Properties predicted by machine learning:

La2CaSe4 (Cmcm) by ML-r2SCAN shifted to the HSE06 gap -> refractive index at 589 nm 2.73